the potassium barium phosphide K3BaP2 (space group C2/m) was studied in ML-DFT-r2SCAN, where its electron density of states mass equals 1.0 m_e.